Machine-learning estimates for possibly hypothetical materials (not simulated directly):

Task: estimate the ML-r²SCAN result for hexagonal Al3GePdRhSc3 (#174).
Answer: N(EF) 0.476 per eV per atom

Task: estimate the ML-r²SCAN result for orthorhombic CaSbSc (#62).
Answer: F_vib including zero-point energy at 50 K 26.1 meV per atom

Q: What does ML-r²SCAN+rVV10 give for trigonal HgO28Se8Zn3 (#145)?
A: The band gap pressure coefficient is 21 meV/GPa.

Task: estimate the ML-r²SCAN shifted to the HSE06 gap result for orthorhombic Ba3O4Si (#31).
Answer: n(589 nm) 2.19

Task: estimate the ML-r²SCAN result for monoclinic H2Li3O6Os (#11).
Answer: binding energy per atom relative to free atoms (SOC included) 4.41 eV atom⁻¹

Q: What does ML-r²SCAN+rVV10 shifted to the HSE06 gap give for monoclinic Ge5MgTe6 (#12)?
A: The photon energy hν at the 1 per micron onset of direct absorption is 0.92 eV.

Q: What does ML-r²SCAN give for Sr6MnAg2O11 (P-1)?
A: The elastic modulus c11 is 172 GPa.

Q: What does ML-r²SCAN give for AgZn2AlO4 (I-42m)?
A: The highest thickness coupling coefficient k_t² is 2.43 %.

Task: estimate the ML-r²SCAN result for cubic Ni3O4Sr (#215).
Answer: volume 11.7 Å^3/atom

Task: estimate the ML-r²SCAN result for cubic AlGeMo6 (#200).
Answer: Debye velocity 4.20 km/s

Task: estimate the ML-r²SCAN result for tetragonal Ag2La2O2SSe (#99).
Answer: cohesive energy Ec 5.34 eV atom⁻¹

Q: What does ML-r²SCAN give for monoclinic CuO8TiW2 (#15)?
A: The F_vib including zero-point energy at 1000 K is -219 meV per atom.